Y2PdGa6 in P-3m1 by ML-r²SCAN -> Debye temperature (ΘD) 289 K
Hf5Cu in Cmmm by ML-r²SCAN -> Debye temperature (ΘD) 226 K